formula, space group, functional, remark, r2SCAN gap without the coupling [eV]
tetragonal Rb2SeCl4, "I4/mmm, no. 139", ML-r2SCAN, -, 2.48
monoclinic PdZr2O4, "Cm, no. 8", ML-r2SCAN, -, 0.84
monoclinic Ba3Bi2O6, "C2/m, no. 12", ML-r2SCAN, -, 1.55
rhombohedral Rb2Cd(SeO3)2, "R-3m, no. 166", ML-r2SCAN, -, 4.37
K15Li6Ag9Sb10, P-31m, ML-r2SCAN, -, 1.30
orthorhombic KBa2PaO5, "Immm, no. 71", ML-r2SCAN, -, 3.31
tetragonal Tl4Zn3Cl10, "I4/mmm, no. 139", ML-r2SCAN, -, 3.91
FrNaInF5, P4/ncc, ML-r2SCAN, -, 5.44
orthorhombic Tl2PtSe2, "Cmc2_1, no. 36", ML-r2SCAN, -, 0.25
rhombohedral Ge6H14As4O6, "R-3, no. 148", ML-r2SCAN, -, 3.20
Rb3AgTh2S6, C2/m, ML-r2SCAN, -, 2.62
CsKNa4As2, Pmm2, ML-r2SCAN, -, 0.55
monoclinic GaFCl, "C2/m, no. 12", ML-r2SCAN, -, 3.57
rhombohedral silver aluminate (AgAlO2), "R-3m, no. 166", ML-r2SCAN, -, 1.84
rhombohedral Ba3MnVN6, "R3m, no. 160", ML-r2SCAN, -, 0.60
triclinic C17H15N2O3V, "P-1, no. 2", ML-r2SCAN, -, 2.34
trigonal Ba3PdTi2O9, "P-3m1, no. 164", ML-r2SCAN, -, 1.36
triclinic C14H8Mn2N12W, "P-1, no. 2", ML-r2SCAN, -, 2.09
SbNSe, P21/c, ML-r2SCAN, -, 1.52
BaSrZnSbAs, Cmc21, ML-r2SCAN, -, 0.56
Cs2Ba2Li3GaI12, P-3, ML-r2SCAN, -, 1.85
CeMgSbN, R-3m, ML-r2SCAN, -, 0.35
monoclinic Tm(OH)Se, "P2_1/m, no. 11", ML-r2SCAN, 4f levels left out, 2.69
orthorhombic CsBa(BH4)3, "P2_12_12, no. 18", ML-r2SCAN, -, 6.28